Estimates, from a fitted model

Table. ML-estimated atomic volume [Å³].
K4SrP2O6 (P-1, No. 2) = 17.4
YGePd (Pnma, No. 62) = 19.2
Cr12InO5 = 11.5
CuO6SrW2 = 12.3
Zn4GeSe6 = 23
Cs6Ir2Sb3 = 41
Sc3ZnB = 18.3
Al4MnSe6O = 24
Er2FeGe2 = 19.6
Rb2W3MnO11 = 14.6
Ho4Al3 = 25
magnesium hexafluoroantimonate = 13.6
H2PbC2Se2N2Cl2 = 18.7
TmH3O2.97S0.03 = 8.6
BaRuF6 (R-3m, No. 166) = 14.5
SrCdSb2 (Pnma, No. 62) = 30
Yb2Al19Cu6 = 16.3
Eu3Pd4 (R-3, No. 148) = 22
Ba4Mn2S4Br5 (I4/m, No. 87) = 29
CaAlCuP2 = 18.8
Ta3Ni3Ag2HO12 = 11.0
CsK2BiF6 = 21
NaRbSe (Pnma) = 31
Pb0.57Sr0.43Ti0.995Fe0.005O3 = 12.3
Ti2Pd0.96Pt0.04 = 16.0
K2LaTa2ClO7 = 16.3
ZrRh2B2C = 11.2
AlH9PBr3C3O = 14.8
Mn2CuH4Cl16 = 22
yttrium oxycyanamide = 14.0
DySnIr2IO6 = 15.5
TlPd2Se2 = 22